Surrogate-model predictions (not first-principles results)

With ML-HSE06, we obtain for BiAmP2O8 (I-4m2) an estimated bandgap of 3.36 eV.
Calculations on AlAsBa3CaO8 (Pc) with ML-r2SCAN yield a G of 36.9 GPa.
With ML-r2SCAN, we obtain for the (131) surface of CoTi3 (Cmcm) an E_surf of 2.12 J m-2.
Calculations on CuInSc (Pmma) with ML-r2SCAN yield a plasma energy of 3.67 eV.
Calculations on SrY5 (Cm) with ML-r2SCAN yield a G of 21.3 GPa.
With ML-r2SCAN, we obtain for Br2GdO2Y (101) (P4mm) (from the bulk band edges) an ionization potential of 6.73 eV.
Calculations on Li4Mn6Rb2Sb4Te3 (001) (Cmme) with ML-r²SCAN+rVV10 yield an ionization potential of 1.81 eV.
With ML-r2SCAN, we obtain for AuGaPtTa3V12 (Cmc2_1) a plasma energy of 2.26 eV.
With ML-r²SCAN+rVV10, we obtain for Pt(111)/MoN(10−10) (δ-MoN type) (remark: this method failed a lab check) an interface separation energy of 2.96 J m-2.
With ML-r2SCAN, we obtain for Al2BeLa2O7 (201) (P-42_1m) an ionization potential of 5.78 eV.
With ML-r²SCAN+rVV10 with HSE06 band edges, we obtain for the cubic Ir(100)/rhombohedral GeTe(11-20) contact (remark: this method failed a lab check) a Schottky barrier Φn of 0.58 eV.
Calculations on Ag2Ba5F24Na2Ra5 (P-1) with ML-HSE06 yield an estimated bandgap of 5.10 eV.
Calculations on amorphous Ge22Si12In12Te54 with ML-r²SCAN with HSE06's shift (remark: a learned potential made the glass; this method failed a lab check) yield an estimated Tauc-plot optical bandgap of 0.68 eV.
Calculations on the (100) surface of HfTi4Cu (P4/mmm) with ML-r2SCAN yield a WF of 3.50 eV.
Calculations on Cr_Te in HfRaTe3 (Pnma) with ML-DD-RSH-CAM (remark: further charges may be stable) yield a (+/0) defect level above the top of the valence band of 0.21 eV.
With ML-r2SCAN, we obtain for HgCr2Se4 (C2/m) a formation energy per atom of -0.63 eV atom⁻¹.